{"compound": "orthorhombic arsenic(V) oxide", "space_group": "P2₁2₁2₁", "method": "ML-r²SCAN", "largest harvesting figure [GPa]": 0.24}
{"compound": "Ag2CdSiSe4", "space_group": "I-42m", "method": "ML-r²SCAN", "largest harvesting figure [GPa]": 1.11}
{"compound": "orthorhombic BrRhF₃", "space_group": "P2₁2₁2₁", "method": "ML-r2SCAN+rVV10 and r2SCAN", "largest harvesting figure [GPa]": 0.24}
{"compound": "SSrAuBi", "space_group": "F-43m", "method": "ML-r2SCAN+rVV10 and r2SCAN", "largest harvesting figure [GPa]": 0.45}
{"compound": "tetragonal Au₆Ni₃Br₁₆F₈", "space_group": "I422", "method": "ML-r²SCAN", "largest harvesting figure [GPa]": 0.00}
{"compound": "orthorhombic BSbS₄", "space_group": "I222", "method": "ML-r2SCAN+rVV10 and r2SCAN", "largest harvesting figure [GPa]": 0.47}
{"compound": "orthorhombic ErO₄N", "space_group": "Aem2", "method": "ML-r²SCAN", "largest harvesting figure [GPa]": 1.81}
{"compound": "monoclinic FeGa₂Ta₃O₁₂", "space_group": "C2", "method": "ML-r2SCAN+U and HSE06", "largest harvesting figure [GPa]": 2.79}
{"compound": "monoclinic ZnTl₂SiTe₃S", "space_group": "Cm", "method": "ML-r²SCAN", "largest harvesting figure [GPa]": 1.50}
{"compound": "orthorhombic AlLaN₂", "space_group": "Pna2₁", "method": "ML-r²SCAN", "largest harvesting figure [GPa]": 20.86}
{"compound": "orthorhombic BeAg₂GeS₄", "space_group": "Pmn2₁", "method": "ML-r²SCAN", "largest harvesting figure [GPa]": 1.02}
{"compound": "monoclinic SnMgAsP", "space_group": "Cc", "method": "ML-r²SCAN", "largest harvesting figure [GPa]": 0.19}